# Approximate values from a learned model for known or invented materials (not simulated directly)

Zr3B3Pt3C2 (Cm) | ML-r2SCAN meta-GGA | ρ(300 K): 57 μΩ·cm
Sn₃SiTe₂ (Fddd) | ML-r2SCAN meta-GGA | ρ(300 K): 46 μΩ·cm
Ir₂PdTe₆ (P1̄) | ML-r2SCAN meta-GGA | ρ(300 K): 50 μΩ·cm
IrGe (P6₃/mmc) | ML-r2SCAN meta-GGA | ρ(300 K): 16 μΩ·cm